ML estimates:

Ti3TlFe3Ag3HgSe13 (C2/c), at 300 K | ML-r2SCAN | κL at 100 nm grain size: 0.415 W/m·K
LuTa2O6 (P-1), at 300 K | ML-r2SCAN+U | κL at 100 nm grain size: 4.27 W/m·K
Ca₄N₂Te (I4̄2d), 300 K | ML-r2SCAN+rVV10 | κL at 100 nm grain size: 1.96 W/m·K
In₂Ga₂Sb₂S₅ (Pmm2), 300 K | ML-r2SCAN | κL at 100 nm grain size: 2.32 W/m·K
AlGa3Sb4 (P-43m), at 300 K | ML-r2SCAN+rVV10 | κL at 100 nm grain size: 9.4 W/m·K
Rb₂Ge₂PdCl₆ (P1), 300 K | ML-r2SCAN | κL at 100 nm grain size: 0.379 W/m·K
SrZnTi₂O₆ (C2/c), 300 K | ML-r2SCAN | κL at 100 nm grain size: 2.44 W/m·K
Ag3BiSe3 (R-3), at 300 K | ML-r2SCAN+rVV10 | κL at 100 nm grain size: 0.419 W/m·K